Estimates, from a fitted model

# ML-estimated highest phonon frequency [cm⁻¹]; ML-estimated atomic volume [Å³/atom]; ML-estimated Debye temperature [K]
Ge₀.₀₂₄TeIn₀.₂Sn₀.₄Pb₀.₃₇₆ = 52 32 172
Cr0.25Fe0.75F3 = 650 13.0 379
Sr2Sm2Fe2MoO10 = 750 13.0 403
Sr2AlInO5 = 800 14.2 416
Ce₂MnNiO₆ = 620 11.5 415
RbHfNO = 770 16.8 305
PdTe₄Au = 180 26 185
Zr₃Fe₄Ni₂W₆O₃₂ = 900 11.4 449
Li₂SiF₆ (lithium silicofluoride) = 770 10.1 468
Dy₂NiSnO₆ = 690 12.0 439
BaNi₂Ge₃Se₉ = 320 24 200
Ca₂Ni₃S₂ = 340 17.3 360
Mn₃WS₆ = 420 19.6 281
Cu₀.₄₄Ni₀.₅₆Fe₂O₄ = 680 10.4 500
ordered O₂Si₀.₅Sn₀.₅ = 1000 11.6 571
Sr₆Ni₃Cd₆Te₅O₃₀ = 720 13.1 379